* TaCoRuAl (F-43m): ML-r²SCAN bulk modulus 225 GPa
* rhombohedral Bi4Se3(0001) contact to rhombohedral Bi2Se3(0001): ML-r2SCAN+rVV10 with HSE06 band edges (remark: this method failed a lab check) electron barrier -0.84 eV
* MgCuP (Pnma), lithium dopant on a magnesium site (Li_{Mg}): ML-DD-RSH-CAM (remark: further charges may be stable) transition level above valence band (0/-1) 0.01 eV
* HfIn (Cmcm), (010) surface: ML-PBEsol surface energy 1.18 J/m2
* ZnCdHg2Te4 (P-1): ML-r2SCANh static dielectric constant 15.1
* ZnCl2 (Pa-3): ML-PBE0 static dielectric constant 11.7
* Ru2GeP2 (I4/mmm), (103) surface: ML-RPBE adsorption energy of H by RPBE -0.21 eV
* double perovskite NiMnLu2O6: ML-r2SCAN+U bulk modulus 201 GPa